cubic BaO (100) covered by orthorhombic BaAg2 (011) by ML-r2SCAN+rVV10 (remark: this method failed a lab check) => W_sep 0.51 J m-2
MgSi2Ru10 in P-6m2 by ML-DFT (PBEsol) => resistivity ρ at 300 K 50 μΩ·cm
SrLaScCoGe5O15 in Pc by ML-DFT (r2SCAN) => total (electronic + ionic) dielectric constant 11.3
yttrium scandium thallium telluride (YSc2TlTe6) in P3 by ML-r2SCAN+U (remark: without LO-TO splitting) => maximum zone-center phonon frequency (no LO-TO splitting) 228 cm^-1